Estimates, from a fitted model

# ML-estimated bandgap [eV]
Tm3Fe5O12 | 1.89
Fe3KSe2O6F6 (P6_3mc) | 2.57
CuZn2AlS4 | 3.21
Na0.1Co0.9Se | 0.36
ZnBr2O6 | 4.87
In2CuAgS4 | 1.54
RbSn0.7Ge0.3TaS5 | 1.81
Cr4Te3S4 (C2/m) | 0.50
Zn7Sb2O11.64N0.36 | 3.33
Ba5Sb0.12Ta1.88Cl2O9 | 4.21
Ga1.03In0.97Se3 | 2.13
AgZnAs | 0.43
TcRb2Br6 | 1.92
Mn4NdAs3Se7 | 1.27
MnBaS6Ir | 1.05
Al5PC3 | 2.12